Estimates for ideal, clean interfaces

| compound | functional | remark | work of separation [J/m²] |
|---|---|---|---|
| monoclinic Ni3Sn4(001) on a tetragonal PbTiO3(210) substrate | estimated r2SCAN+rVV10 | this method failed a lab check: work of separation | 1.12 |
| α-Al(100) on a hexagonal K3As(10-11) substrate | estimated r2SCAN+rVV10 | this method failed a lab check: work of separation | 0.51 |
| tetragonal FePt(001) on a CsCl-type YbIn(110) substrate | estimated r2SCAN+rVV10 | - | 2.94 |
| B2 TiRe(111) on a trigonal CaMg2As2(0001) substrate | estimated r2SCAN+rVV10 | this method failed a lab check: work of separation | 2.98 |
| hexagonal ZrNi3(10-10) on an α-MoGe2(100) substrate | estimated r2SCAN+rVV10 | - | 3.75 |
| cubic LaMg2(100) on a bcc Nb(100) substrate | estimated r2SCAN+rVV10 | - | 2.47 |
| tetragonal BaAu2O4(112) on a half-Heusler YPtSb(110) substrate | estimated r2SCAN+rVV10 | - | 3.68 |
| α-W(110) on a scheelite CaWO4(101) substrate | estimated r2SCAN+rVV10 | this method failed a lab check: work of separation | 0.89 |
| tetragonal V3B2(110) on a WC-type ZrTe(10-10) substrate | estimated r2SCAN+rVV10 | - | 2.38 |
| rhombohedral B13C2(0001) on a TiSi2(010) (Fddd) substrate | estimated r2SCAN+rVV10 | - | 3.43 |
| tetragonal Cr5B3(001) on a tetragonal AgAuF4(100) substrate | estimated r2SCAN+rVV10 | this method failed a lab check: work of separation | 4.64 |
| CuPd(110)/Sn-ended Ti2SnC(0001) interface | estimated r2SCAN+rVV10 | this method has passed no lab check, and failed one on pairs that react | 2.98 |
| P63/mmc Ti3Al(0001) on Fm-3m Al(100) | estimated r2SCAN+rVV10 | - | 3.45 |
| cubic ZrRh3(111) on a hexagonal Hf(0001) substrate | estimated r2SCAN+rVV10 | - | 5.22 |
| Pd(001)/LaGaO3(010) interface | estimated r2SCAN+rVV10 | this method failed a lab check: a work of adhesion's change between two substrates | 2.04 |
| hexagonal Si3N4(10-10) on a M'-GdTaO4(010) substrate | estimated r2SCAN+rVV10 | - | 1.56 |